These calculated values have been blurred a little, so none is exact

We ran approximate HSE on a niobium–barium defect pair (Nb_Hf–Ba_Hf) in baddeleyite-type hafnium(IV) oxide (remark: the host may rearrange around Ba_Hf–Nb_Hf(+2); a lower state of Ba_Hf–Nb_Hf(+2) may be missing; the host may rearrange around Ba_Hf–Nb_Hf(+1)) and found that its transition level above valence band (+2/+1) is 0.61 eV.

When a nitrogen–gallium defect pair (N_O–Ga_Al) in corundum (aluminum(III) oxide) is calculated with approximate HSE, the transition level above valence band (0/-1) is 3.03 eV.